Surrogate-model predictions

According to ML-r2SCAN+rVV10, amorphous 62SiO₂·38TiO₂ (remark: a learned potential made the glass) has a density of 2.7 g cm⁻³.
At the ML-r2SCAN+rVV10 level, amorphous 62.6P₂O₅·37.4TiO₂ (remark: a learned potential made the glass) shows a density of 2.8 g cm⁻³.
According to ML-r2SCAN+rVV10, amorphous Ni75Al25 oxide (remark: a learned potential made the glass) has a density of 4.9 g cm⁻³.
At the ML-r2SCAN+rVV10 level, a-Sn₅₀Si₂₈Te₂₂ (remark: a learned potential made the glass) shows a density of 5.2 g cm⁻³.
According to ML-r2SCAN+rVV10, amorphous Ga79Ge13W8 oxide (remark: a learned potential made the glass) has a density of 5.2 g cm⁻³.
At the ML-r2SCAN+rVV10 level, a-Ge₁₉Sb₄₃Se₃₈ (remark: a learned potential made the glass) shows a density of 5.4 g cm⁻³.
According to ML-r2SCAN, a-Ti₇₆Te₂₄ (remark: a learned potential made the glass) has a density of 5.2 g cm⁻³.
At the ML-r2SCAN+rVV10 level, a-Si₀.₈₇La₀.₁₃O₀.₃₃₇N₁.₀₆₆ (remark: a learned potential made the glass) shows a density of 3.6 g cm⁻³.
At the ML-r2SCAN+rVV10 level, amorphous 31Al₂O₃·59.2TiO₂·9.9P₂O₅ (remark: a learned potential made the glass) shows a density of 3.3 g cm⁻³.
According to ML-r2SCAN+rVV10, amorphous 71.4Ta₂O₅·19Al₂O₃·9.5HfO₂ (remark: a learned potential made the glass) has a density of 7.0 g cm⁻³.
According to ML-r2SCAN+rVV10, amorphous Ti56Si44 oxide (remark: a learned potential made the glass) has a density of 3.0 g cm⁻³.
According to ML-r2SCAN+rVV10, a-B₀.₈₉Y₀.₁₁O₁.₁₂₈N₀.₂₄₈ (remark: a learned potential made the glass) has a density of 2.5 g cm⁻³.
According to ML-r2SCAN+rVV10, a-As₈Te₃₄Se₄₈S₁₀ (remark: a learned potential made the glass) has a density of 4.7 g cm⁻³.
At the ML-r2SCAN+rVV10 level, amorphous 54.8ZnO·19B₂O₃·26.2MgO (remark: a learned potential made the glass) shows a density of 3.9 g cm⁻³.
At the ML-r2SCAN+rVV10 level, amorphous La61Sb39 oxide (remark: a learned potential made the glass) shows a density of 6.0 g cm⁻³.
At the ML-r2SCAN+rVV10 level, a-Ge₃₈As₃₇Te₂₅ (remark: a learned potential made the glass) shows a density of 5.2 g cm⁻³.
According to ML-r2SCAN+rVV10, amorphous 25.8Al₂O₃·25.8La₂O₃·48.5HfO₂ (remark: a learned potential made the glass) has a density of 6.4 g cm⁻³.
At the ML-r2SCAN+rVV10 level, amorphous 54SiO₂·46ZrO₂ (remark: a learned potential made the glass) shows a density of 3.6 g cm⁻³.
According to ML-r2SCAN+rVV10, a-Sn₆₆Se₁₆S₁₈ (remark: a learned potential made the glass) has a density of 5.4 g cm⁻³.
According to ML-r2SCAN, a-Hf₆₇Zr₁₁P₁₈N₄ (remark: a learned potential made the glass) has a density of 11.9 g cm⁻³.
According to ML-r2SCAN+rVV10, amorphous 22.7B₂O₃·30.7TiO₂·25.8HfO₂·20.9SiO₂ (remark: a learned potential made the glass) has a density of 4.1 g cm⁻³.
According to ML-r2SCAN+rVV10, amorphous 43.9Ta₂O₅·36SiO₂·20.1MgO (remark: a learned potential made the glass) has a density of 6.0 g cm⁻³.
At the ML-r2SCAN+rVV10 level, amorphous 29Al₂O₃·38.7MgO·32.3HfO₂ (remark: a learned potential made the glass) shows a density of 5.2 g cm⁻³.
At the ML-r2SCAN level, a-Hf₇B₂₂P₇₁ (remark: a learned potential made the glass) shows a density of 4.3 g cm⁻³.
At the ML-r2SCAN+rVV10 level, a-Ga₁₂As₅S₈₃ (remark: a learned potential made the glass) shows a density of 2.5 g cm⁻³.
At the ML-r2SCAN+rVV10 level, amorphous Nb43Si37Mo20 oxide (remark: a learned potential made the glass) shows a density of 3.5 g cm⁻³.
At the ML-r2SCAN+rVV10 level, a-Hf₀.₇₈Y₀.₂₂O₀.₈₈₇N₀.₆₆₉ (remark: a learned potential made the glass) shows a density of 8.9 g cm⁻³.
According to ML-r2SCAN, Cu₈₆W₁₄ metallic glass (remark: a learned potential made the glass) has a density of 10.7 g cm⁻³.
According to ML-r2SCAN+rVV10, a-Sb₄Te₈₃Se₁₃ (remark: a learned potential made the glass) has a density of 5.6 g cm⁻³.
According to ML-r2SCAN+rVV10, amorphous Ga45Sn32In23 oxide (remark: a learned potential made the glass) has a density of 6.2 g cm⁻³.
At the ML-r2SCAN+rVV10 level, a-Sb₄₈Se₁₆S₃₆ (remark: a learned potential made the glass) shows a density of 4.7 g cm⁻³.
According to ML-r2SCAN+rVV10, amorphous 74.7SiO₂·7.5B₂O₃·7.5Al₂O₃·10.3CaO (remark: a learned potential made the glass) has a density of 2.3 g cm⁻³.